A machine-learned model estimated all of the following values to approximate the stated functional; they are not calculations or measurements. Some random noise has been added.

For the Ge_Si substitutional defect in the interfacial region of Al/Si(110) (remark: an idealized interface), the interface segregation energy expected from ML-predicted r²SCAN is about 0.2 eV.
ML-predicted r²SCAN segregation energy (dopant energy at the best interface site minus that inside the semiconductor) for substitutional As on the Si site at the plane of contact between Au and Si(110) (remark: an idealized interface): -0.7 eV.
Here the segregation energy (energy change on moving the dopant from inside the semiconductor to its most stable interface site) for Sn substituting for Ge sitting between the CaSi film and the Ge(001) surface (remark: an idealized interface) is given by ML-predicted r²SCAN as about -0.2 eV.
The value we adopt for the ML-predicted r²SCAN segregation energy per atom (most stable interface position minus a position inside the semiconductor) of the Nb3Rh (relaxed from COD 1538197)/Si(110) heterointerface hosting the C interstitial (remark: an idealized interface) is -3.00 eV.
For a single Al atom replacing Si at an interface site in the Mo (bcc)/SiGe(110) stack (remark: an idealized interface), the ML-predicted r²SCAN segregation energy (dopant energy at the best interface site minus that inside the semiconductor) is about -1.1 eV.
